A fitted model's guesses for materials that may not exist

- KLa16Y5Cu15Sb34 (P1): ML-r2SCAN+rVV10 modulus of rigidity (G) 35.6 GPa
- monoclinic Zn₇GeF₁₆ (No. 5): ML-r2SCAN me* 0.84 m₀
- monoclinic Sc₂₄SbP₇Rh₄ (No. 12), (310) face: an ML model of the study of adsorption in HSE06 (starting from r2SCAN+rVV10's structures) energy of sulfur adsorption with the Heyd–Scuseria–Ernzerhof (HSE06) functional -3.88 eV
- orthorhombic SrTa₂N₄ (No. 63), (023) face: an ML model of the study of adsorption in HSE06+D4 (starting from r2SCAN's structures) adsorption energy of hydrogen from HSE06 with the D4 dispersion correction -0.85 eV
- tetragonal CaLa₂CBi (No. 123): ML-r2SCAN enthalpy of formation -0.64 eV/atom
- Bi₁₂SiO₂₀(110) [I23] contacted by W(110) [Im3̄m]: ML-r2SCAN+rVV10 with HSE06 band edges (remark: this method failed a lab check) Ec − EF at the interface 1.34 eV
- Ca3Sc2Hf5N10 (C2/m), neutral N vacancy, N-rich: ML-r2SCAN energy of formation 4.38 eV
- hexagonal TmPt₅ (No. 191), (112̄1) face: ML-r2SCAN work function 4.98 eV
- orthorhombic Mg₂Al (No. 62), Vac_Al⁰, Al-rich conditions: ML-r2SCAN energy of formation 0.71 eV
- monoclinic Mg₂ScVO₆ (No. 8): ML-r2SCAN enthalpy of formation -3.03 eV/atom
- monolayer HfSe2 on TiS2: ML-r2SCAN+rVV10 work of separation without relaxation 0.24 J/m2
- amorphous H₂₇La₄₂N₃₁ (2.273 g/cm3): ML-r2SCAN+rVV10 (remark: a learned potential made the glass) formation energy E_f -1.26 eV/atom
- RhCuZnGa (F-43m), (110) surface: ML-r2SCAN surface energy γ 1.25 J/m2
- HfPt3Zn2 (P4/mmm): ML-r2SCAN enthalpy of formation -0.84 eV/atom
- monoclinic TlCu₂BrCl₂ (No. 11): ML-r2SCAN+rVV10 estimated E_gap 2.11 eV
- Mo (Im-3m), dilute Al solute: ML-r2SCAN ΔH_sol (elemental solute reference) -0.65 eV
- Lu₃Si₅/N-terminated diamond(100): ML-r2SCAN interface energy E_int 1.81 J/m2
- cubic Ba₂La₉Sc₃O₂₀ (No. 206): ML-r2SCAN estimated E_gap 3.39 eV
- Sc(0001) in contact with OsB₂(110) (ruthenium diboride type): ML-r2SCAN+rVV10 (remark: this method failed a lab check) ideal work of separation (W_sep) 4.75 J/m2
- tetragonal CaY₂Te₄ (No. 121): ML-GW (G0W0 from r2SCAN) estimated E_gap 1.90 eV
- amorphous Al30As28Se42: ML-r2SCAN (remark: a learned potential made the glass) static dielectric constant 10.5
- Al₀.₂₅Ga₀.₇₅As₀.₆₈₇₅P₀.₃₁₂₅/CdS₁₋ₓTeₓ (x = 0.875) interface (substrate: InAs(001)): ML-HSE06+SOC (remark: this method failed a lab check) CBM of CdS₀.₁₂₅Te₀.₈₇₅ relative to Al₀.₂₅Ga₀.₇₅As₀.₆₈₇₅P₀.₃₁₂₅ 0.24 eV
- Pt(111)/monolayer h-BN contact: ML-r2SCAN+rVV10 work of separation without relaxation 0.49 J/m2
- In0.3125Ga0.6875As/Al0.4375Ga0.5625As0.25P0.75 on In0.3125Al0.6875P(001): ML-HSE06+SOC (remark: this method failed a lab check) VBM of In₀.₃₁₂₅Ga₀.₆₈₇₅As relative to Al₀.₄₃₇₅Ga₀.₅₆₂₅As₀.₂₅P₀.₇₅ 0.71 eV
- monoclinic YCo₂Si₂ (No. 12), (112̄) face: ML-PBEsol work function 4.16 eV
- hexagonal ReMoS₄ (No. 187), Mo_Re, defect formation energy minimized over growth conditions: ML-r2SCAN+rVV10 with HSE06 band edges (remark: further charges may be stable) defect formation energy with EF halfway between the VBM and CBM -0.03 eV
- orthorhombic U₂NbW₃O₁₄ (No. 63): ML-r2SCAN+U enthalpy of formation -2.74 eV/atom
- Sc2Fe3Co (P63/mmc), (21-30) surface: ML-r2SCAN work function 3.54 eV
- monoclinic SrLaMgTaO₆ (No. 7), Co_Mg: ML-HSE06 (remark: further charges may be stable) (0/−) thermodynamic transition level above the valence band edge 4.68 eV
- TiN(100)/monolayer ZrSe₂ contact: ML-r2SCAN+rVV10 work of separation without relaxation 1.00 J/m2
- orthorhombic Ta₄MnRu₃ (No. 47), (010) face: ML-r2SCAN work function 4.60 eV
- orthorhombic La₂EuH₈ (No. 71): ML-r2SCAN bulk modulus 62 GPa